{"formula": "LaIr2C6", "sg": "P42/mnm", "case": "(100) face", "xc": "ML-RPBE", "chlorine adsorption energy calculated with the RPBE functional [eV]": -1.35}
{"formula": "Cu6ZnNi7O16", "sg": "P-1", "case": "(-111) surface", "xc": "ML-r2SCAN meta-GGA", "DFT-r2SCAN adsorption energy of atomic hydrogen [eV]": -1.61}
{"formula": "DyNi2B2C", "sg": "I4/mmm", "case": "(112) surface", "xc": "ML-r2SCAN meta-GGA", "DFT-r2SCAN adsorption energy of atomic hydrogen [eV]": -0.80}
{"formula": "LiPaUO6", "sg": "C2/c", "case": "(111) face", "xc": "an ML model of the study of adsorption in HSE06 (starting from r2SCAN's structures)", "ΔE_H* (HSE06) [eV]": -0.87}
{"formula": "SrMn4O8", "sg": "C2/m", "case": "(31-1) surface", "xc": "ML-r2SCAN meta-GGA", "DFT-r2SCAN adsorption energy of atomic fluorine [eV]": 0.02}
{"formula": "TiZn3", "sg": "Pm-3m", "case": "(310) surface", "xc": "ML-RPBE", "ΔE_OH* (RPBE) [eV]": -1.31}
{"formula": "K2ZnCl2F2", "sg": "C2/m", "case": "(10-1) surface", "xc": "an ML model of the study of adsorption in HSE06 (starting from r2SCAN's structures)", "HSE06 adsorption energy of CO [eV]": -0.05}
{"formula": "Y2Sc4S9", "sg": "P-3c1", "case": "(10-10) surface", "xc": "an ML model of the study of adsorption in HSE06+D4 (starting from r2SCAN's structures)", "adsorption energy E_ads of CO calculated using HSE06 with the D4 dispersion correction [eV]": -0.64}
{"formula": "Ca2RhIn", "sg": "Cm", "case": "(010) face", "xc": "ML-r2SCAN meta-GGA", "OH adsorption energy (r2SCAN) [eV]": -2.14}
{"formula": "Zn8Ag3Rh9Au28", "sg": "P-3m1", "case": "(0001) face", "xc": "ML-r2SCAN meta-GGA", "NH3 adsorption energy (r2SCAN) [eV]": -0.80}
{"formula": "RhBeSb", "sg": "F-43m", "case": "(100) face", "xc": "ML-RPBE", "carbon adsorption energy calculated with the RPBE functional [eV]": 3.41}
{"formula": "Ir6Re2B8Cl", "sg": "C2/m", "case": "(001) face", "xc": "ML-r2SCAN meta-GGA", "DFT-r2SCAN adsorption energy of atomic oxygen [eV]": 0.80}
{"formula": "Rh2Ge3", "sg": "Pnma", "case": "(011) surface", "xc": "an ML model of the study of adsorption in HSE06+D4 (starting from r2SCAN's structures)", "adsorption energy E_ads of NH3 calculated using HSE06 with the D4 dispersion correction [eV]": -0.89}
{"formula": "Th3P4-type Nd3Se4", "case": "(211) face", "xc": "ML-RPBE", "hydrogen adsorption energy calculated with the RPBE functional [eV]": -0.60}
{"formula": "ordered Hf1.5Zr0.5N", "sg": "P-3m1", "case": "(01-12) face", "xc": "ML-r2SCAN meta-GGA", "OH adsorption energy (r2SCAN) [eV]": -2.81}
{"formula": "Cu3AsTe4", "sg": "P-43m", "case": "(111) face", "xc": "ML-RPBE", "hydrogen adsorption energy calculated with the RPBE functional [eV]": 0.11}